Machine-learning estimates, not calculations

| compound | theory | remark | result |
|---|---|---|---|
| cubic FeCo(110)/Cu3Au-type NbIr3(110) interface | ML-predicted r2SCAN+rVV10 | - | separation work 5.12 J m⁻² |
| body-centered cubic Na(110)/orthorhombic CuTe(001) interface | ML-predicted r2SCAN+rVV10 | - | separation work 0.96 J m⁻² |
| P-6m2 ZrTe(10-10) on Fm-3m YSb(100) | ML-predicted r2SCAN+rVV10 | - | separation work 0.44 J m⁻² |
| Pm-3m KMgF3(100) on C2/c SrGa4O7(100) | ML-predicted r2SCAN+rVV10 | - | separation work 1.05 J m⁻² |
| Ni(111) bonded to B-terminated aluminium diboride-type TiB2(0001) | ML-predicted r2SCAN+rVV10 | this method has passed no lab check, and failed one on pairs that react | ideal work of separation (W_sep) 5.3 J m⁻² |
| tetragonal CoPt(001)/NaCl-type NaI(110) interface | ML-predicted r2SCAN+rVV10 | this method failed a lab check: work of separation | separation work 0.91 J m⁻² |
| P21/c SrNb2O6(010) on F-43m AlP(110) | ML-predicted r2SCAN+rVV10 | - | separation work 0.86 J m⁻² |
| Os(0001) bonded to orthorhombic perovskite-type LaInO3(001) | ML-predicted r2SCAN+rVV10 | this method failed a lab check: a work of adhesion's change between two substrates | ideal work of separation (W_sep) 2.1 J m⁻² |
| Pnnm Zr2Se(010) on P42/nmc HfO2(101) | ML-predicted r2SCAN+rVV10 | this method failed a lab check: work of separation | separation work 2.13 J m⁻² |
| Fm-3m HfB12(110) on Pm-3m TmAu(110) | ML-predicted r2SCAN+rVV10 | - | separation work 3.64 J m⁻² |
| bcc Cr(110)/tetragonal CuInSe2(101) interface | ML-predicted r2SCAN+rVV10 | this method failed a lab check: work of separation | separation work 2.26 J m⁻² |
| I4/mcm Mo2B(101) on Pm-3m Sc3InN(100) | ML-predicted r2SCAN+rVV10 | - | separation work 3.53 J m⁻² |